Rough figures, taken from calculations and perturbed at random

Calculations on the complex formed by Si-site Al and Si on the C site in 4H-silicon carbide with approximate HSE06 (remark: Al_Si–Si_C(+4) may not be converged) yield a binding energy (positive if they attract) (Al_Si(0) + Si_C(+1) + 3 h⁺ → Al_Si–Si_C(+4)) of 2.08 eV.